Approximate values from a learned model (not simulated directly).

We ran ML-DFT-r2SCAN on PbTiOBr4 (Pc) and found that its mean phonon frequency is 162 cm-1.
We ran ML-DFT-r2SCAN on cubic YbRu (Pm-3m, #221) and found that its interband ε2 (0.75 eV) is 34.
When tetragonal BaIr<sub>2</sub>GeP (I4mm, #107) is calculated with ML-DFT-r2SCAN, the interband ε2 (0.5 eV) is 8.
We ran ML-DFT-r2SCAN on monoclinic Y<sub>4</sub>RuIr<sub>2</sub> (C2/m, #12) and found that its permittivity at 633 nm (ε1) is 2.
When triclinic BaY<sub>2</sub>Si<sub>2</sub>O<sub>7</sub>Br<sub>2</sub>(010) surface (P-1, #2) (from the bulk band edges) is calculated with ML-DFT-HSE06, the electron affinity is 1.7 eV.
When orthorhombic TiNbGaSn (Pmmm, #47) is calculated with ML-DFT-r2SCAN, the resistivity times mean free path along best axis is 11 ×10⁻¹⁶ Ω m².
When monoclinic Pd<sub>6</sub>Au<sub>3</sub>Pb (P2<sub>1</sub>/m, #11) is calculated with ML-DFT-r2SCAN, the states at Fermi level is 0.46 per eV per atom.
When CoPt6Zn (P4/mmm) is calculated with ML-DFT-r2SCAN, the Poisson ratio is 0.34.